Values estimated by a neural network for real and hypothetical materials (not first-principles results):

We ran ML-HSE on RbCu2(CN)3·H2O (space group P21/c) and found that its estimated band gap is 3.65 eV. When N9 Sn3 V1 Zn5 (space group P21, monoclinic) is calculated with ML-HSE, the estimated band gap is 2.21 eV. When Ag1 Co1 Se4 (space group P2/c, monoclinic) is calculated with ML-HSE, the estimated band gap is 0.00 eV. We ran ML-HSE on cubic quadruple perovskite CaMn7O12 and found that its estimated band gap is 0.00 eV. When Hf1 Ir2 Lu1 Mg2 N2 (space group I-4m2, tetragonal) is calculated with ML-HSE, the estimated band gap is 0.00 eV. When Ca2AlTaO6 (space group C2/m) is calculated with ML-HSE, the estimated band gap is 5.60 eV. We ran ML-HSE on As14 Ba1 Hf8 P2 Sr7 (space group R-3m, rhombohedral) and found that its estimated band gap is 0.00 eV. We ran ML-HSE on Ba4 Si21 Y2 (space group Ama2, orthorhombic) and found that its estimated band gap is 0.00 eV. We ran ML-HSE on Ni1 O3 S1 (space group Pnma, orthorhombic) and found that its estimated band gap is 4.38 eV. We ran ML-HSE06 with spin-orbit coupling on As1 La4 N3 (space group Pm-3m, cubic) and found that its estimated band gap is 0.14 eV. We ran ML-HSE on Ac1 Cr1 H1 O5 (space group P21/c, monoclinic) and found that its estimated band gap is 4.11 eV. We ran ML-DD-r²SCANH with spin-orbit coupling on S2 Sn1 Sr1 (space group Cmcm, orthorhombic) and found that its estimated band gap is 0.92 eV. When Al1 Hg1 In1 Se4 (space group I-4, tetragonal) is calculated with ML-HSE06+D3, the estimated band gap is 1.98 eV. We ran ML-HSE on As12 Ba4 Ca3 Ga6 Ge6 (space group P-1, triclinic) and found that its estimated band gap is 0.74 eV. We ran an ML model of an optimally tuned hybrid with spin-orbit coupling on Al2 As2 Ga1 Li1 Se2 (space group P-4m2, tetragonal) and found that its estimated band gap is 2.67 eV. When La3 Np1 O7 (space group C2221, orthorhombic) is calculated with ML-HSE, the estimated band gap is 3.02 eV. We ran ML-GW (G₀W₀@r²SCAN) on Al1 Co2 Nb2 Sb1 (space group I-42d, tetragonal) and found that its estimated band gap is 0.88 eV. When Bi1 Nd1 O3 (space group Imma, orthorhombic) is calculated with ML-HSE (remark: 4f levels left out), the estimated band gap is 3.14 eV. We ran ML-HSE on Ag2AlF6 (space group Pnnn) and found that its estimated band gap is 0.68 eV. When Fr1 O6 Ta1 Te1 (space group Imma, orthorhombic) is calculated with ML-HSE, the estimated band gap is 4.16 eV. We ran ML-HSE on Mg1 P2 Zn2 (space group P-3m1, trigonal) and found that its estimated band gap is 1.37 eV. We ran ML-HSE on Sc2InVO8 (space group R-3m) and found that its estimated band gap is 2.32 eV. When Bi2 Hf1 Rh2 Zr1 (space group Pm, monoclinic) is calculated with ML-HSE, the estimated band gap is 1.14 eV. When Ba6BeRu2F20 (space group C2/m) is calculated with ML-HSE, the estimated band gap is 2.64 eV.